ML estimates for possibly hypothetical materials:

* monoclinic CSSe (C2/m, No. 12), F incorporated on the Se sublattice: ML-r²SCAN+rVV10 with HSE06 band edges (remark: further charges may be stable) (+/0) thermodynamic transition level above the valence band edge 0.49 eV
* ZnSc2S4 (Fd-3m), Hf on Sc's site: ML-r²SCAN with HSE06 band edges (remark: further charges may be stable) (+/0) thermodynamic transition level above the valence band edge 1.60 eV
* tetragonal CsF8Ga3 (P4/nmm, No. 129), Si incorporated on the Ga sublattice: ML-r²SCAN with HSE06 band edges (remark: further charges may be stable) (+/0) thermodynamic transition level above the valence band edge 3.94 eV
* monoclinic lutetium niobate (C2/c, No. 15), Ce incorporated on the Lu sublattice: ML-r²SCAN with HSE06 band edges (remark: further charges may be stable) (+/0) thermodynamic transition level above the valence band edge 3.12 eV
* orthorhombic In2O5Sn (Pnma, No. 62), O monovacancy: ML-r²SCAN with HSE06 band edges (remark: further charges may be stable) (+/0) thermodynamic transition level above the valence band edge 2.69 eV
* Se2CaAs4 (Fdd2), As vacancy: ML-hybrid DFT (HSE06) (remark: further charges may be stable) (+/0) thermodynamic transition level above the valence band edge 0.55 eV
* cubic indium nitride (F-43m, No. 216), C incorporated on the N sublattice: ML-hybrid DFT (HSE06) (remark: further charges may be stable) (+/0) thermodynamic transition level above the valence band edge 0.22 eV
* tetragonal Bi2DyIO4 (P4/mmm, No. 123), Te incorporated on the Bi sublattice: ML-hybrid DFT (HSE06) (remark: further charges may be stable; 4f levels left out) (+/0) thermodynamic transition level above the valence band edge 1.98 eV
* trigonal BiGaO6Te (P312, No. 149), Cr incorporated on the Ga sublattice: ML-r²SCAN with HSE06 band edges (remark: further charges may be stable) (+/0) thermodynamic transition level above the valence band edge 0.90 eV
* Zn3Mo2O9 (P21/m), interstitial H: ML-hybrid DFT (HSE06) (remark: further charges may be stable) (+/0) thermodynamic transition level above the valence band edge 3.33 eV
* hexagonal N3YZn3 (P6_3/mmc, No. 194), O incorporated on the N sublattice: ML-r²SCAN with HSE06 band edges (remark: further charges may be stable) (+/0) thermodynamic transition level above the valence band edge 1.85 eV
* chalcopyrite BeGeP2, P monovacancy: ML-hybrid DFT (HSE06) (remark: further charges may be stable) (+/0) thermodynamic transition level above the valence band edge 0.57 eV
* orthorhombic Be8CaO16Zn7 (Pmc2_1, No. 26), Ga incorporated on the Be sublattice: ML-DD-RSH-CAM (remark: further charges may be stable) (+/0) thermodynamic transition level above the valence band edge 6.18 eV
* orthorhombic AgCaLaSSe2 (Cmcm, No. 63), S monovacancy: ML-DD-RSH-CAM (remark: further charges may be stable) (+/0) thermodynamic transition level above the valence band edge 1.22 eV
* AgIn2PSe2 (I-4m2), Sr on Ag's site: ML-r²SCAN+rVV10 with HSE06 band edges (remark: further charges may be stable) (+/0) thermodynamic transition level above the valence band edge 0.84 eV
* monoclinic GaO5SrTa (C2/c, No. 15), Cr incorporated on the Ga sublattice: ML-DD-RSH-CAM (remark: further charges may be stable) (+/0) thermodynamic transition level above the valence band edge 3.16 eV
* Mg4CdHg7Te12 (P1), Te on Hg's site: ML-hybrid DFT (HSE06) (remark: further charges may be stable) (+/0) thermodynamic transition level above the valence band edge 0.37 eV
* Ag2O (Pn-3m), Sr on Ag's site: ML-r²SCAN with HSE06 band edges (remark: further charges may be stable) (+/0) thermodynamic transition level above the valence band edge 1.00 eV
* FeZrTe (F-43m), Sr on Fe's site: ML-r²SCAN+rVV10 with HSE06 band edges (remark: further charges may be stable) (+/0) thermodynamic transition level above the valence band edge 1.00 eV
* trigonal Al4Mg2Nb2O17Ti2 (P31m, No. 157), Br incorporated on the O sublattice: ML-r²SCAN with HSE06 band edges (remark: further charges may be stable) (+/0) thermodynamic transition level above the valence band edge 3.92 eV
* tetragonal N2Sr2Zn (I4/mmm, No. 139), Y incorporated on the Sr sublattice: ML-r²SCAN with HSE06 band edges (remark: further charges may be stable) (+/0) thermodynamic transition level above the valence band edge 1.55 eV
* orthorhombic GePdS3 (Pnnm, No. 58), Pd-on-S antisite defect: ML-r²SCAN+rVV10 with HSE06 band edges (remark: further charges may be stable) (+/0) thermodynamic transition level above the valence band edge 0.64 eV
* rhombohedral Al2CaO6Zr (R-3, No. 148), Bi incorporated on the O sublattice: ML-DD-RSH-CAM (remark: further charges may be stable) (+/0) thermodynamic transition level above the valence band edge 4.96 eV
* cubic BeCd7S8 (F-43m, No. 216), In incorporated on the Cd sublattice: ML-r²SCAN+rVV10 with HSE06 band edges (remark: further charges may be stable) (+/0) thermodynamic transition level above the valence band edge 2.35 eV
* orthorhombic BaS3Sn (Pnma, No. 62), S interstitial: ML-hybrid DFT (HSE06) (remark: further charges may be stable) (+/0) thermodynamic transition level above the valence band edge 0.73 eV
* hexagonal Li11O6 (P6_3/mmc, No. 194), O monovacancy: ML-hybrid DFT (HSE06) (remark: further charges may be stable) (+/0) thermodynamic transition level above the valence band edge 1.69 eV
* cubic CdSe8Zn7 (F-43m, No. 216), Ga incorporated on the Cd sublattice: ML-hybrid DFT (HSE06) (remark: further charges may be stable) (+/0) thermodynamic transition level above the valence band edge 2.19 eV
* orthorhombic Mg5SSe7W (Pccn, No. 56), Se interstitial: ML-hybrid DFT (HSE06) (remark: further charges may be stable) (+/0) thermodynamic transition level above the valence band edge 0.43 eV
* monoclinic Cu2SSiTe3Zn (Cm, No. 8), In incorporated on the Zn sublattice: ML-hybrid DFT (HSE06) (remark: further charges may be stable) (+/0) thermodynamic transition level above the valence band edge 0.87 eV
* rhombohedral C2CsInO6 (R-3, No. 148), O monovacancy: ML-DD-RSH-CAM (remark: further charges may be stable) (+/0) thermodynamic transition level above the valence band edge 4.47 eV
* rhombohedral B2BaHfO6 (R-3c, No. 167), Al incorporated on the B sublattice: ML-r²SCAN with HSE06 band edges (remark: further charges may be stable) (+/0) thermodynamic transition level above the valence band edge 1.13 eV
* monoclinic AsO4Ru (P2_1/m, No. 11), O monovacancy: ML-DD-RSH-CAM (remark: further charges may be stable) (+/0) thermodynamic transition level above the valence band edge 1.00 eV